{"compound": "orthorhombic YNbF6", "space_group": "#65", "system": "Y on the F site (Y_F), Δμ at the growth limit of lowest defect ΔH_f", "method": "ML-r2SCAN with HSE06 band edges", "remark": "further charges may be stable", "ΔH_f (E_F = E_VBM + E_g/2) [eV]": 3.9}
{"compound": "triclinic SrHf7In7Cu7Se30", "space_group": "#2", "system": "vacant Se site (Va_Se), Δμ at the growth limit of lowest defect ΔH_f", "method": "ML-r2SCAN with HSE06 band edges", "remark": "further charges may be stable", "ΔH_f (E_F = E_VBM + E_g/2) [eV]": 1.5}
{"compound": "EuTaO4", "space_group": "C2/c", "system": "interstitial Eu, in the growth that favours it most", "method": "ML-r2SCAN with HSE06 band edges", "remark": "further charges may be stable", "ΔH_f (E_F = E_VBM + E_g/2) [eV]": 2.0}
{"compound": "cubic Ca6SnO8", "space_group": "#225", "system": "Co replacing Ca (Co_Ca), Δμ at the growth limit of lowest defect ΔH_f", "method": "ML-r2SCAN with HSE06 band edges", "remark": "further charges may be stable", "ΔH_f (E_F = E_VBM + E_g/2) [eV]": 0.8}
{"compound": "monoclinic Ca3B2N4", "space_group": "#12", "system": "native N interstitial (N_i)", "method": "an ML model of the study of a defect (r2SCAN, against HSE06's band edges)", "remark": "further charges may be stable", "formation energy of the defect with the Fermi level at mid-gap, under growth conditions that favour it [eV]": 3.0}
{"compound": "monoclinic Ga2AlCrSe6", "space_group": "#15", "system": "Se on the Al site (Se_Al), Δμ at the growth limit of lowest defect ΔH_f", "method": "ML-r2SCAN+rVV10 with HSE06 band edges", "remark": "further charges may be stable", "ΔH_f (E_F = E_VBM + E_g/2) [eV]": 1.5}
{"compound": "monoclinic hafnium dioxide", "space_group": "#14", "system": "Nb replacing Hf (Nb_Hf)", "method": "an ML model of the study of a defect (r2SCAN, against HSE06's band edges, with one trapped carrier's self-interaction removed)", "remark": "further charges may be stable", "formation energy of the defect with the Fermi level at mid-gap, under growth conditions that favour it [eV]": 0.2}
{"compound": "orthorhombic Mg2(PO4)Cl", "space_group": "#33", "system": "P on the Mg site (P_Mg), Δμ at the growth limit of lowest defect ΔH_f", "method": "ML-r2SCAN with HSE06 band edges", "remark": "further charges may be stable", "ΔH_f (E_F = E_VBM + E_g/2) [eV]": 2.3}
{"compound": "CdGa4Sb4Se", "space_group": "R3m", "system": "Mg on Sb's site, in the growth that favours it most", "method": "ML-r2SCAN+rVV10 with HSE06 band edges", "remark": "further charges may be stable", "ΔH_f (E_F = E_VBM + E_g/2) [eV]": 1.7}
{"compound": "rhombohedral gallia", "space_group": "#148", "system": "Cl replacing O (Cl_O)", "method": "an ML model of the study of a defect (r2SCAN, against HSE06's band edges, with one trapped carrier's self-interaction removed)", "remark": "further charges may be stable", "formation energy of the defect with the Fermi level at mid-gap, under growth conditions that favour it [eV]": 1.4}
{"compound": "RbCdAsC2O8", "space_group": "P21/m", "system": "As on Rb's site, in the growth that favours it most", "method": "ML-r2SCAN with HSE06 band edges", "remark": "further charges may be stable", "ΔH_f (E_F = E_VBM + E_g/2) [eV]": 2.5}
{"compound": "orthorhombic iron diphosphide", "space_group": "#58", "system": "S replacing P (S_P), Δμ at the growth limit of lowest defect ΔH_f", "method": "ML-r2SCAN with HSE06 band edges", "remark": "further charges may be stable", "ΔH_f (E_F = E_VBM + E_g/2) [eV]": 0.2}